Machine-learning estimates, not calculations

Crystal, System, Functional, Migration barrier [eV]
monoclinic HfO2, I in interstitial configuration in charge state -1, ML-predicted HSE06, 1.72